# Predictions of a model fitted to DFT for known or invented materials (not first-principles results)

ML-DFT-HSE06 run on Bi31MoAs16S32 (space group Pm) finished: predicted band gap = 0.79 eV
ML-DFT-HSE06 run on HgZn2Te3 (space group Cc) finished: predicted band gap = 1.46 eV
ML-HSEsol run on Cs2Au2Sb (space group Fdd2) finished: predicted band gap = 1.07 eV
ML-DFT-HSE06 run on TaVCo (space group Amm2) finished: predicted band gap = 0.00 eV
ML-GW (G0W0 from r2SCAN) run on NaBiF4 (space group I41/a) finished: predicted band gap = 7.82 eV
ML-DFT-HSE06 run on NpSbO4 (space group P2/c) finished: predicted band gap = 2.25 eV
ML-DFT-HSE06 run on KAcOTe (space group P4/nmm) finished: predicted band gap = 3.05 eV
ML-DFT-HSE06 run on Na4SnGe8 (space group Cm) finished: predicted band gap = 1.10 eV
ML-DFT-HSE06 run on PbCuCrS3 (space group Pnma) finished: predicted band gap = 1.21 eV
ML-DFT-HSE06 run on Li9V2BiO7 (space group P3m1) finished: predicted band gap = 1.14 eV
ML-DFT-HSE06 run on Ba2NiSbO6 (space group I4/mmm) finished: predicted band gap = 1.21 eV
ML-DFT-HSE06 run on BaIn2I6 (space group R3) finished: predicted band gap = 2.75 eV
ML-DFT-HSE06 run on KInBr2 (space group R-3m) finished: predicted band gap = 3.28 eV
ML-DFT-HSE06 run on ZnCrTe4 (space group P2/m) finished: predicted band gap = 0.00 eV
ML-DFT-HSE06 run on Bi2CoGaO6 (space group P21/c) finished: predicted band gap = 2.42 eV
ML-DFT-HSE06 run on Ca7SnGe8F48 (space group R3) finished: predicted band gap = 6.13 eV
ML-DFT-HSE06 run on C12H10N2PtS2 (space group C2/c) finished: predicted band gap = 2.80 eV
ML-DFT-HSE06 run on La7Mn3V3Fe3O24 (space group C2/m) finished: predicted band gap = 1.27 eV
ML-DFT-HSE06 run on Sr2Ni2O7 (space group C2/m) finished: predicted band gap = 2.31 eV
ML-DFT-HSE06 run on Fe2(C2O4)N2·2H2O (space group C2/m) finished: predicted band gap = 3.25 eV
ML-DFT-HSE06 run on Sr12Nb7ReO32 (space group P1) finished: predicted band gap = 2.03 eV
an ML model of an optimally tuned hybrid with spin-orbit coupling run on YVO4 (space group P-4) finished: predicted band gap = 4.79 eV
ML-PBE0 run on Zr7Ti(As2O7)8 (space group P-1) finished: predicted band gap = 5.98 eV
ML-HSEsol run on K16Bi7ScCl40 (space group Cm) finished: predicted band gap = 4.51 eV
ML-DFT-HSE06 run on Nd6CrO12 (space group R-3) (remark: 4f levels left out) finished: predicted band gap = 1.74 eV
ML-DFT-HSE06 run on CsIn(TeO3)BrCl (space group P21/c) finished: predicted band gap = 4.62 eV
ML-G0W0 with spin-orbit coupling run on Y2ZrO6 (space group Immm) finished: predicted band gap = 5.18 eV
ML-DFT-HSE06 run on Cu(O2)F2 (space group C2/m) finished: predicted band gap = 3.74 eV
ML-DFT-HSE06 run on K2ReF7 (space group C2/c) finished: predicted band gap = 3.55 eV
ML-HSEsol run on YMgAuS3 (space group R3m) finished: predicted band gap = 2.94 eV
ML-DFT-HSE06 run on Ti3Ga18RuO24 (space group P-6m2) finished: predicted band gap = 1.76 eV
ML-DFT-HSE06 run on Re2O7 (space group P21/c) finished: predicted band gap = 4.45 eV